Surrogate-model predictions

monoclinic HfO2 [P21/c], P on Hf's site next to interstitial H | ML-HSE06 hybrid DFT | E_bind (P(Hf) (q = -1) + H(i) (q = +1) -> (P(Hf)–H(i)) (q = 0), positive if bound): 1.88 eV
α-Al2O3 [R-3c], Lu on Al's site next to Zn on Al's site | estimated HSE06 hybrid DFT | E_bind (Lu(Al) (q = 0) + Zn(Al) (q = 0) -> (Lu(Al)–Zn(Al)) (q = 0), positive if bound): 0.28 eV
monoclinic ZrO2 [P21/c], H(i)–N(i) pair | ML-estimated HSE06 hybrid DFT | E_bind (H(i) (q = +1) + N(i) (q = +1) -> (H(i)–N(i)) (q = +2), positive if bound): 0.19 eV
4H-SiC [P63mc], Be(Si)–Cr(Si) pair | estimated HSE06 hybrid DFT (remark: shallow levels aren't counted) | donor level (+/0) above Ev: 0.06 eV
cubic In2O3, C(O)–Cu(i) pair | surrogate HSE06 hybrid DFT (remark: shallow levels aren't counted) | transition level (5+/3+) above Ev: 1.71 eV
monoclinic Ga2O3, As(Ga)–Se(O) pair | ML-estimated HSE06 hybrid DFT | E_bind (As(Ga) (q = 0) + Se(O) (q = 0) -> (As(Ga)–Se(O)) (q = 0), positive if bound): 0.31 eV
diamond cubic Si [Fd-3m], N on Si's site next to interstitial Li | ML-HSE06 hybrid DFT | E_bind (Fermi level in the middle of the gap, positive if bound): 0.88 eV
MgO [Fm-3m], Na on Mg's site next to Se on O's site | surrogate HSE06 hybrid DFT | E_bind (Na(Mg) (q = 0) + Se(O) (q = +2) -> (Na(Mg)–Se(O)) (q = +2), positive if bound): 1.8 eV